Estimates, from a fitted model

# ML-estimated fundamental band gap [eV]; ML-estimated melting temperature T_m [K]
AgSb₂.₇In₀.₃PbS₆: 1.38, 860
RbAl₀.₀₉W₁.₉₁O₆: 3.13, 1400
HgCu2ErO4: 1.85, 1500
Cs6YB3O9: 4.52, 1300
In0.94Ga0.06As0.1P0.9: 1.31, 1200
CuIn₀.₉Al₀.₁S₂: 1.59, 1300
La₄InAsSe₉: 1.57, 1400
S0.31O0.69: 4.01, 210
Cu₂GeSe₂.₃₂S₀.₆₈: 1.11, 980
IrLiS₂: 1.28, 1500
NaTlMo₂O₈: 3.25, 990
Bi₃.₂As₀.₈MgTe₇: 0.30, 860
Bi₃BWO₉: 2.97, 1200
Ir2N2ClF9: 2.05, 430
BaV₂GeSe₄: 0.71, 1400
K2Sr2P2PdSe10: 1.86, 970
Ca₆Al₅Pb₆IO₁₉: 3.68, 1600
SnH₅N₂CI₂.₅₈Cl₀.₄₂: 1.76, 530
Zn₀.₀₅Ga₀.₉₅Sb₀.₉Te₀.₁: 0.77, 960
Cu₀.₄₅Na₀.₅Sb₀.₇₅In₀.₂₅Te₂: 0.62, 800
Sr₂Mg(ScO₂)₆ (space group No. 148): 5.48, 2200
Be4Te2.8S0.2Se: 2.85, 1800
ScTa2AgSe6: 0.42, 1500
V₀.₁Nb₀.₉Ag₇S₆: 1.40, 1100
Al₀.₇₉Mn₀.₂₁N: 3.39, 2100
Cs₀.₇Na₀.₃FeW₂O₈: 2.40, 1300
Rb₂TiNiO₄ (space group No. 10): 2.79, 1500
K₂RbYI₆: 3.70, 870
K6Ta2.06Nb1.94S22: 1.94, 940
CeAgO₂ (space group No. 166): 2.80, 2100
Sb₃₂Ir₆S₂₁: 0.73, 1100
HoY₀.₆₁Cr₀.₃₉O₃ (space group No. 62): 3.31, 2600